Approximate values from a learned model for real and hypothetical materials.

compound, symmetry, system, functional, remark, result
(001) orthorhombic O5 S2 Zn1 surface, Pbcn, from the bulk band edges, ML-hybrid DFT (HSE06), -, ionization potential 7.72 eV
orthorhombic ordered K2ZnSn0.5Si0.5, Amm2, -, ML-HSEsol, -, static k value 13.1
rhombohedral Fe5 N8 Ta3, R-3m, "neutral nitrogen vacancy, in the nitrogen-rich limit", ML-DFT (r2SCAN), -, defect formation energy 0.67 eV
LuY3S6, P21/m, "(10-1) surface, from the bulk band edges", ML-hybrid DFT (HSE06), -, ionization potential 6.06 eV
(111) monoclinic Al1 In2 La1 S6 surface, C2/c, -, ML-DFT (r2SCAN), -, surface energy per unit area 0.42 J/m2
"crystalline PdRu/HfO2, with 4.5 O/nm² at the interface", -, -, ML-DFT (r2SCAN), a learned potential made the glass, work of separation W_sep without relaxation 1.98 J/m2
rhombohedral Ca4 Cr3 Mn21 O44 Pb3, R3m, at T = 300 K, ML-r²SCAN+U, -, lattice thermal conductivity without isotope scattering 3.14 W m⁻¹ K⁻¹
"TiAlN2(001) [rock salt (100)] on top of CsF(100), coincidence cell 2", -, -, ML-r²SCAN+rVV10 with HSE06 band edges, this method failed a lab check, n-type barrier height 0.31 eV
WGe2 on top of 3C-SiC(001), -, -, ML-r²SCAN with HSE06 band edges, this method failed a lab check, n-type barrier height 0.48 eV
amorphous Al2Ca2O5 on Ge, -, -, ML-r²SCAN with hybrid band edges, a learned potential made the glass; this method failed a lab check, CBO (barrier for electrons) 2.73 eV
(0001) hexagonal Nb4 S8 Ta1 surface, P63/mmc, -, ML-DFT (r2SCAN), -, DFT-r2SCAN OH adsorption energy -2.05 eV
(105) tetragonal Hf2 In4 Y1 surface, I4/mmm, -, ML-DFT (r2SCAN), -, E_vac − EF 3.96 eV
triclinic As1 O4 P1, P-1, oxygen vacancy, ML-r²SCAN+rVV10 with HSE06 band edges, further charges may be stable, (-1/0) thermodynamic transition level above the valence band edge 4.47 eV
interface between Nb(110) and MoB2(01−12) (rhombohedral MoB2 type), -, -, ML-r²SCAN+rVV10, this method failed a lab check, reversible work per unit area to separate the interface into two free surfaces 4.52 J/m2
amorphous antimony-selenium (61 at.% Sb and 39 at.% Se), -, -, ML-r²SCAN+rVV10, a learned potential made the glass, Young's modulus (Y) 25.3 GPa
(01-13) trigonal Al7 Ba2 Ca3 Sn14 surface, P-3m1, -, ML-DFT (r2SCAN), -, E_vac − EF 3.91 eV
(100) monoclinic La2 Mn1 S6 Zr1 surface, P21/c, from the bulk band edges, ML-r²SCAN+rVV10, -, ionization potential 5.57 eV
PdPb2 on c-BN(110), -, -, ML-r²SCAN with HSE06 band edges, this method failed a lab check, n-type barrier height 2.00 eV
amorphous Al21.4Si14Ti1.5O63.1, -, -, ML-r²SCAN with HSE06's shift, a learned potential made the glass; this method failed a lab check, estimated Tauc bandgap Eg 4.56 eV
VRh3 on top of GaN(0001), -, -, ML-DFT (r2SCAN), -, specific interface energy γi 1.53 J/m2
amorphous In19Se60Te21, -, -, ML-r²SCAN+rVV10, a learned potential made the glass, formation energy per atom (E_form) -0.21 eV/atom
(0001) rhombohedral In1 Sc1 Se2 surface, R-3m, -, ML-DFT (r2SCAN), -, ionization potential 4.19 eV
Sn3GeSe2O2, P1, "neutral Ge vacancy, Ge-rich", ML-r²SCAN+rVV10, -, defect formation energy 1.43 eV
(10-12) hexagonal C1 Cr2 Sn1 surface, P63/mmc, -, ML-DFT (PBEsol), -, surface energy per unit area 1.61 J/m2
(100) cubic Bi1 Ca1 Pd1 surface, F-43m, -, ML-DFT (r2SCAN), -, E_vac − EF 3.83 eV
crystalline TiAl/HfO2, -, -, ML-DFT (r2SCAN), a learned potential made the glass, work of separation W_sep without relaxation 3.18 J/m2
rhombohedral O2 Rb1 Tm1, R-3m, "fluorine substituting for oxygen, Δμ at the growth limit of lowest defect ΔHf", ML-r²SCAN with HSE06 band edges, further charges may be stable, formation energy with the Fermi level at midgap 0.16 eV
Cs5SnSbP2, Pnma, P vacancy, ML-hybrid DFT (HSE06), further charges may be stable, (-1/0) thermodynamic transition level above the valence band edge 1.26 eV
cubic Nb1 Ti7 Zr8, Fm-3m, "migration of the zirconium vacancy, path: the easiest", ML-r²SCAN on a learned potential's paths, -, barrier height for migration 0.63 eV
LiPrO2, P21/c, Zr on Pr's site, ML-DD-RSH-CAM, further charges may be stable; 4f levels left out, (0/+1) thermodynamic transition level above the valence band edge 5.23 eV
"RhO2 on top of Si(001), with segregated Sb", -, -, ML-r²SCAN with HSE06 band edges, this method failed a lab check, n-type barrier height 0.54 eV
Ag3SnAs7, P21/m, "As vacancy, in the growth that favours it most", ML-r²SCAN with HSE06 band edges, further charges may be stable, formation energy with the Fermi level at midgap 1.51 eV